Estimates for ideal, clean interfaces

formula  functional  remark  work of separation [J/m²]
hexagonal K₃Bi (0001) deposited on orthorhombic LaOS (110)  ML-r2SCAN+rVV10  -  0.92
Cmcm YSi(111) on Cmcm Hf3AlN(001)  ML-r2SCAN+rVV10  -  2.47
Nb (110) in contact with GeO₂ (110) (rutile type)  ML-r2SCAN+rVV10  this method failed a lab check: a work of adhesion's change between two substrates  2.41
tetragonal HfO₂ (001) deposited on trigonal Ge₂Sb₂Te₅ (0001)  ML-r2SCAN+rVV10  -  0.36